AgAsGdO$_{6}$Sr [P2$_{1}$/m, #11] by ML-DFT-r2SCAN → electronic permittivity by r2SCAN 5.35
HfO$_{8}$Sr$_{4}$Ti [C2/m, #12] by ML-DFT-HSE06 → electronic permittivity 3.91
O$_{6}$Sc$_{2}$Sr$_{3}$ [R-3, #148] by ML-PBE0 → electronic permittivity 3.46
RbSrSbClF5 [P-1] by ML-DFT-r2SCAN → electronic permittivity 2.51
LuO$_{6}$Ra$_{2}$Sb [Fm-3m, #225] by ML-DFT-HSE06 → electronic permittivity 3.93
O$_{6}$PbTa$_{2}$ [C2/c, #15] by ML-DFT-r2SCAN → electronic permittivity by r2SCAN 5.22
CdPSbSi [Cc, #9] by ML-r²SCAN and r²SCAN+rVV10 → electronic permittivity 12.0
CsFe2S3 [Cmcm] by ML-r²SCAN and r²SCAN+rVV10 → electronic permittivity 5.71
Ag$_{2}$AlS$_{4}$Sb [P1, #1] by ML-DFT-r2SCAN → electronic permittivity by r2SCAN 7.32
Cr$_{2}$O$_{3}$ [C2/c, #15] by ML-DFT-HSE06 → electronic permittivity 5.16
IrN$_{2}$O$_{2}$SiZn [C2/c, #15] by ML-DFT-r2SCAN → electronic permittivity by r2SCAN 8.2
Cd$_{9}$Ge$_{4}$Li$_{15}$O$_{36}$Ti$_{8}$ [P-1, #2] by ML-r²SCAN+U → electronic permittivity 4.79
Ac2MgCrO6 [P21/c] by ML-DFT-HSE06 → electronic permittivity 4.72
Mg$_{4}$O$_{26}$Ti$_{11}$ [P1, #1] by ML-DFT-r2SCAN → electronic permittivity 5.06
Ca$_{2}$O$_{6}$SnV [P2$_{1}$/c, #14] by ML-DFT-HSE06 → electronic permittivity 4.43
GeI$_{3}$Rb [Pna2$_{1}$, #33] by ML-DFT-r2SCAN → electronic permittivity by r2SCAN 5.20